According to ML-r²SCAN+rVV10, SrZn2P2(10-11) on top of InF3(01-12) (remark: this method failed a lab check) has a work of separation of 0.77 J m-2.
According to ML-r2SCAN, amorphous Al0.51Zr0.25Ti0.24Ox (remark: a learned potential made the glass) has a static dielectric constant ε0 of 16.3.